These calculated values have been blurred a little, so none is exact

Compound  System  Theory  Remark  Result
m-HfO2  Zr on Hf's site next to interstitial F  approximate HSE06  Zr_Hf–F_i(+1) can rearrange into a lower defect; the host may rearrange around Zr_Hf–F_i(0); Zr_Hf–F_i can rearrange into a lower defect  +1/0 thermodynamic level below the CBM 4.98 eV
wurtzite GaN  In_Ga-N_i pair  approximate HSE06  -  +2/+1 level below the conduction band minimum 2.34 eV